Machine-learning estimates, not calculations

{"compound": "monoclinic ZrO2", "system": "germanium at a zirconium site paired with a tellurium atom occupying an oxygen site", "method": "surrogate HSE06", "energy gain upon Ge_Zr(0) + Te_O(+2) → Ge_Zr–Te_O(+2) [eV]": 1.72}
{"compound": "monoclinic HfO2", "space_group": "P21/c", "system": "substitutional Al on the Hf site paired with Cu at an interstitial site at nearest-neighbour distance", "method": "ML-HSE06", "energy released by the reaction Al_Hf(-1) + Cu_i(-1) → Al_Hf–Cu_i(-2) [eV]": 0.47}